Surrogate-model predictions for materials that may not exist (not first-principles results)

ML-DFT (r2SCAN) gives Mg8Cd2SeS9 (P3m1) (remark: without LO-TO splitting) a highest-frequency Γ mode without LO–TO splitting of 405 cm⁻¹.

ML-DFT (r2SCAN) gives GaZnRbKF$_{8}$ (P1) (remark: without LO-TO splitting) a highest-frequency Γ mode without LO–TO splitting of 569 cm⁻¹.

ML-r2SCAN+rVV10 predicts that SnTe$_{2}$S$_{6}$ (C2/m) (remark: without LO-TO splitting) has a highest-frequency Γ mode without LO–TO splitting of 335 cm⁻¹.

ML-DFT (r2SCAN) gives RhFeAc$_{2}$O$_{6}$ (P321) (remark: without LO-TO splitting) a highest-frequency Γ mode without LO–TO splitting of 662 cm⁻¹.

ML-DFT (r2SCAN) gives Ru$_{2}$CuIn$_{2}$BaO$_{8}$ (P$\bar{1}$) (remark: without LO-TO splitting) a highest-frequency Γ mode without LO–TO splitting of 656 cm⁻¹.

ML-DFT (r2SCAN) predicts that NbMn2Pt3 (P4/mmm) (remark: without LO-TO splitting) has a highest-frequency Γ mode without LO–TO splitting of 239 cm⁻¹.

ML-DFT (r2SCAN) gives HgAs$_{2}$O$_{6}$ (P6$_{3}$/mcm) (remark: without LO-TO splitting) a highest-frequency Γ mode without LO–TO splitting of 750 cm⁻¹.

ML-DFT (r2SCAN) gives Sr8Be2GeSi5O16(AlO3)4 (P2) (remark: without LO-TO splitting) a highest-frequency Γ mode without LO–TO splitting of 1118 cm⁻¹.

ML-r2SCAN+rVV10 predicts that Mg$_{5}$SrSe$_{6}$ (C2/m) (remark: without LO-TO splitting) has a highest-frequency Γ mode without LO–TO splitting of 292 cm⁻¹.

ML-r2SCAN+rVV10 predicts that HfCa$_{5}$Cl$_{6}$O$_{4}$ (Cmcm) (remark: without LO-TO splitting) has a highest-frequency Γ mode without LO–TO splitting of 673 cm⁻¹.

ML-DFT (r2SCAN) predicts that orthorhombic SnCa$_{2}$ (remark: without LO-TO splitting) has a highest-frequency Γ mode without LO–TO splitting of 211 cm⁻¹.

ML-r2SCAN+U gives CoFe$_{3}$In$_{3}$V$_{2}$S$_{9}$O$_{5}$ (P6$_{3}$/mmc) (remark: without LO-TO splitting) a highest-frequency Γ mode without LO–TO splitting of 739 cm⁻¹.

ML-r2SCAN+rVV10 predicts that Re2P5 (P-1) (remark: without LO-TO splitting) has a highest-frequency Γ mode without LO–TO splitting of 534 cm⁻¹.

ML-r2SCAN+U gives ZnPb$_{4}$O$_{6}$ (R$\bar{3}$c) (remark: without LO-TO splitting) a highest-frequency Γ mode without LO–TO splitting of 565 cm⁻¹.

ML-r2SCAN+rVV10 gives Mn$_{8}$Se$_{9}$S$_{4}$O$_{3}$ (P$\bar{4}$2m) (remark: without LO-TO splitting) a highest-frequency Γ mode without LO–TO splitting of 537 cm⁻¹.

ML-DFT (r2SCAN) predicts that B$_{2}$W$_{2}$O$_{9}$ (P$\bar{1}$) (remark: without LO-TO splitting) has a highest-frequency Γ mode without LO–TO splitting of 1358 cm⁻¹.